A fitted model's guesses (not simulated directly)

We ran ML-r2SCAN+rVV10 on Rb3NbSe4 (#217) and found that its cohesive energy is 3.80 eV/atom.
When Sr2GeAu (Amm2) is calculated with ML-DFT (r2SCAN), the cohesive energy is 3.44 eV/atom.
We ran ML-r2SCAN+rVV10 on Y6BiSbRh (P4mm) and found that its cohesive energy is 4.89 eV/atom.
When SiAg5Se (P4/mmm) is calculated with ML-DFT (r2SCAN), the cohesive energy is 2.99 eV/atom.
We ran ML-r2SCAN+rVV10 on Rb2GaAs2 (#14) and found that its cohesive energy is 2.74 eV/atom.
We ran ML-DFT (r2SCAN) on Mg4CuZn4AlSi10P20 (#82) and found that its cohesive energy is 3.82 eV/atom.
We ran ML-DFT (r2SCAN) on Zn12W11MoO48 (P21) and found that its cohesive energy is 5.56 eV/atom.
When Y7Sc2Ag9Se15S3 (Pc) is calculated with ML-DFT (r2SCAN), the cohesive energy is 4.44 eV/atom.
We ran ML-DFT (r2SCAN) on CaRh2O4 (#62) and found that its cohesive energy is 5.15 eV/atom.
We ran ML-r2SCAN+rVV10 on LiBa3Pb3 (#12) and found that its cohesive energy is 3.17 eV/atom.
We ran ML-r2SCAN+rVV10 on Cd4SiS4Cl4 (#216) and found that its cohesive energy is 3.10 eV/atom.
We ran ML-r2SCAN+rVV10 on CsKSnO3 (C2/m) and found that its cohesive energy is 4.09 eV/atom.
When In2Pd6Zn3 (P-1) is calculated with ML-DFT (r2SCAN), the cohesive energy is 3.57 eV/atom.
When Mg2FeIn8 (#123) is calculated with ML-DFT (r2SCAN), the cohesive energy is 2.49 eV/atom.
We ran ML-DFT (r2SCAN) on Sr2Pd4Au3Bi (P-4m2) and found that its cohesive energy is 3.75 eV/atom.
We ran ML-DFT (r2SCAN) on Si2N3H6 (#167) and found that its cohesive energy is 3.87 eV/atom.